Machine-learning estimates, not calculations

## beta-Ga2O3, 1NN complex of the F_O substitutional defect with substitutional Sc on the Ga site
ML-predicted HSE06 results
E_B (neutral): 0.08 eV

## 4H-SiC in P63mc, Cl_i interstitial beside a Pd_C substitution
surrogate HSE06 results
stabilization energy of the pair in Pd_C(0) + Cl_i(+1) → Pd_C–Cl_i(+1): 1.05 eV

## monoclinic ZrO2, complex of a vacant zirconium site and interstitial potassium
ML-predicted HSE06 results
binding energy with pair and constituents neutral: 5.33 eV

## rhombohedral LaAlO3, complex of an interstitial N atom and Ge substituting for La at nearest-neighbour separation
ML-HSE06 results
energy lowering upon pairing, Ge_La(-2) + N_i(-1) → Ge_La–N_i(-3): 0.73 eV